# ML estimates for possibly hypothetical materials (not first-principles results)

Al0.1875Ga0.8125N/In0.1875Al0.6875Ga0.125N heterojunction grown on Al0.1875Ga0.8125N(10−10); ML-HSE06+SOC (remark: this method failed a lab check); VBO (Al0.1875Ga0.8125N relative to In0.1875Al0.6875Ga0.125N): 0.15 eV